Values estimated by a neural network for possibly hypothetical materials.

Q: What does ML-r2SCAN+rVV10, averaged at 300 K give for LiPO3 (space group P21/c)?
A: The mean hole mass is 13 mₑ.

Task: estimate the ML-DFT (r2SCAN) result for monoclinic RaCa₂LuO₆(O₂) (space group P2/m, #10).
Answer: hole mass 3 m_e

Task: estimate the ML-r2SCAN+rVV10 result for orthorhombic LiVAs₂Se₆ (space group Pnma, #62).
Answer: hole mass 1.3 m_e

Q: What does ML-DFT (r2SCAN) give for monoclinic La₂Y₂O₅(O₂) (space group C2/m, #12)?
A: The hole mass is 2.9 m_e.

Task: estimate the ML-DFT (r2SCAN) result for orthorhombic lanthanum tungsten oxide La₂WO₆ (space group Pmn2₁, #31).
Answer: hole mass 7 m_e

Q: What does ML-DFT (r2SCAN) give for monoclinic NaGdP₄O₁₂ (space group P2₁/c, #14)?
A: The hole mass is 18 m_e.

Q: What does ML-DFT (r2SCAN) give for AuReO4 (space group Cmcm)?
A: The hole mass is 1.8 m_e.

Q: What does ML-r2SCAN+U give for monoclinic Na₄GeZrO₆ (space group C2, #5)?
A: The hole mass is 7 m_e.

Task: estimate the ML-DFT (r2SCAN) result for orthorhombic copper scandium indium sulfide CuScIn₂S₅ (space group Cmc2₁, #36).
Answer: hole mass 1.2 m_e

Q: What does ML-DFT (r2SCAN) give for trigonal LaIn₃Si₇GeO₂₂ (space group P3, #143)?
A: The hole mass is 12 m_e.

Q: What does ML-DFT (r2SCAN) give for tetragonal Sr₁₆Ge₁₆O₄₇S (space group I4/mmm, #139)?
A: The hole mass is 1.9 m_e.

Q: What does ML-DFT (r2SCAN) give for Ba3Ga4O9 (space group R-3m)?
A: The hole mass is 6 m_e.

Task: estimate the ML-DFT (r2SCAN) result for triclinic aluminium orthoborate (space group P1, #1).
Answer: hole mass 4 m_e

Q: What does ML-r2SCAN+rVV10 give for TlTe3Br (space group P-1)?
A: The hole mass is 0.5 m_e.

Task: estimate the ML-DFT (r2SCAN) result for orthorhombic Ag₂SbBS₄ (space group Pmn2₁, #31).
Answer: hole mass 0.9 m_e

Task: estimate the ML-DFT (r2SCAN) result for monoclinic Fe₂Cu(PO₄)₂ (space group C2/m, #12).
Answer: hole mass 11 m_e